Crystal & Space group & Functional & E_onset (direct absorption, α = 10/μm) [eV] \\
\hline
SnCrPb2O6 & C2/m & ML-r2SCAN+U shifted to the HSE06 gap & 3.3 \\
Sc5Li15Sr3P4O28 & I41/a & ML-r2SCAN shifted to the HSE06 gap & 6.8 \\
B6H5Ta3Se & P-1 & ML-r2SCAN+rVV10 shifted to the HSE06 gap & 1.7 \\
Fr2PdF4 & P4/mmm & ML-r2SCAN shifted to the HSE06 gap & 6.7 \\
KSiBF4 & C2/m & ML-r2SCAN+rVV10 shifted to the HSE06 gap & 4.3 \\
Sr2PO4Cl & Pbcm & ML-r2SCAN shifted to the HSE06 gap & 8.0 \\
C6O18Br4N2Pb & P21/c & ML-r2SCAN+rVV10 shifted to the HSE06 gap & 4.7 \\
SnZr3Pb4O12 & Pm & ML-r2SCAN shifted to the HSE06 gap & 4.6 \\
Ca3Si2As4 & P21/c & ML-r2SCAN shifted to the HSE06 gap & 2.4 \\
KRb3Na8F28 & P42/nmc & ML-r2SCAN shifted to the HSE06 gap & 4.2 \\
C13H14N2 & P-1 & ML-r2SCAN+rVV10 shifted to the HSE06 gap & 4.0 \\
AgIn3Cl8 & C2/m & ML-r2SCAN+rVV10 shifted to the HSE06 gap & 3.9 \\
Nb2ThSrO8 & I-4 & ML-r2SCAN shifted to the HSE06 gap & 6.0 \\
BiC3N3H6O6 & P-1 & ML-r2SCAN+rVV10 shifted to the HSE06 gap & 5.3 \\
CaOHCl & P63mc & ML-r2SCAN+rVV10 shifted to the HSE06 gap & 7.6 \\
Mg2La2BaS6 & Ibam & ML-r2SCAN+rVV10 shifted to the HSE06 gap & 4.0 \\
Pu3Ca2RbI5Br12 & C2/c & ML-r2SCAN+rVV10 shifted to the HSE06 gap & 1.9 \\
MgCa6KGe3As7 & P63/m & ML-r2SCAN shifted to the HSE06 gap & 1.9 \\
Al2YLuO6 & Pmc21 & ML-r2SCAN shifted to the HSE06 gap & 7.8 \\
MnCoAsO6 & C2/c & ML-r2SCAN+U shifted to the HSE06 gap & 2.3 \\
Rb2NaK3Br6 & C2/m & ML-r2SCAN+rVV10 shifted to the HSE06 gap & 6.3 \\
ScAg3PPd4F13 & C2/m & ML-r2SCAN shifted to the HSE06 gap & 2.7 \\
Sr3Ca2La2Be3F22 & P21 & ML-r2SCAN shifted to the HSE06 gap & 9.8 \\
CsH3PO3F & P21/c & ML-r2SCAN shifted to the HSE06 gap & 9.1 \\